Values estimated by a neural network for known or invented materials (not simulated directly)

Co1 Fe3 Mo2 [P6₃/mmc] by ML-DFT-r2SCAN -> unscreened Drude plasma energy 3.07 eV
Al1 La2 Pd4 V1 [P-3m1] by ML-DFT-r2SCAN -> unscreened Drude plasma energy 3.42 eV
Ca12 Cu5 In1 [Immm] by ML-DFT-r2SCAN -> unscreened Drude plasma energy 2.26 eV
YSc2Al2 [P4/mbm] by ML-DFT-r2SCAN -> unscreened Drude plasma energy 2.93 eV